These calculated values have been blurred a little, so none is exact

approximate HSE06 gives the +3 state of Cr interstitial in HfO2 (polar orthorhombic, unpaired electrons: 3) a diffusion barrier (along [0 0 1]) of 3.2 eV.